Estimated by a model fitted to DFT

ML-estimated HSE06 gives one Mg atom in place of a host Al atom paired with the S_O substitutional defect at nearest-neighbour distance in rhombohedral LaAlO3 (R-3c) (remark: shallow levels aren't counted) a +5/+3 level relative to the VBM of 0.81 eV.

estimated HSE06 predicts that a single Be interstitial immediately neighbouring the Sn_Ga substitutional defect in wurtzite GaN (P63mc) (remark: shallow levels aren't counted) has a charge transition level (+3/+1) below the conduction band minimum of 0.56 eV.

ML-predicted HSE06 predicts that Nb occupying one Hf site with the Nb_Hf substitutional defect as its nearest neighbour in monoclinic HfO2 (P21/c) has a defect-pair binding energy for Nb_Hf(0) + Nb_Hf(+1) → Nb_Hf–Nb_Hf(+1) of 0.11 eV.

surrogate HSE06 gives an In atom occupying a Ge site next to Zr on the Ge site in rutile GeO2 (P42/mnm) a binding energy (positive if they attract) (In_Ge(0) + Zr_Ge(0) → In_Ge–Zr_Ge(0)) of 0.1 eV.